Surrogate-model predictions

cubic SrHg(110)/cubic Li(110) was studied in ML-predicted r2SCAN+rVV10, where its work of separation equals 1.03 J/m^2.

Within ML-predicted r2SCAN+rVV10, orthorhombic Sr2PdO3(101)/cubic Si(111) is found to have a work of separation of 0.97 J/m^2.

Within ML-predicted r2SCAN+rVV10, Im-3m Cr(100) on R-3m RbSmSe2(10-11) (remark: this method failed a lab check: work of separation) is found to have a work of separation of 0.84 J/m^2.

Within ML-predicted r2SCAN+rVV10, trigonal Tm2O2S(01-11)/cubic Ca2Ta2O7(100) is found to have a work of separation of 1.12 J/m^2.

cubic Ti2C(100)/cubic NbO(100) was studied in ML-predicted r2SCAN+rVV10, where its work of separation equals 5.2 J/m^2.

cubic Nb3Pt(110)/hexagonal Os(0001) was studied in ML-predicted r2SCAN+rVV10, where its work of separation equals 5.49 J/m^2.

cubic Ta(110)/tetragonal Nb21S8(110) was studied in ML-predicted r2SCAN+rVV10, where its work of separation equals 4.29 J/m^2.

Within ML-predicted r2SCAN+rVV10, P63/mmc Ru2B3(10-10) on I41/amd HfSiO4(100) (remark: this method failed a lab check: work of separation) is found to have a work of separation of 1.04 J/m^2.